AlMgPO in P4/nmm, No. 129 by ML-r²SCAN => electron polaron binding energy 57 meV